Surrogate-model predictions

| formula | system | theory | remark | depth of the +2/+1 level below the CBM [eV] |
|---|---|---|---|---|
| monoclinic HfO2 | F_i-N_i complex | ML-predicted HSE06 | shallow levels aren't counted | 4.25 |